Surrogate-model predictions

ML-estimated HSE06 predicts that a tungsten atom occupying a hafnium lattice site adjacent to a molybdenum atom occupying a hafnium lattice site (WHf–MoHf) in ferroelectric orthorhombic hafnium(IV) oxide has a binding energy of the complex (energy released on pairing) for (Mo_Hf-W_Hf) (q = -4) from Mo_Hf (q = -1) + W_Hf (q = -3) of 0.25 eV.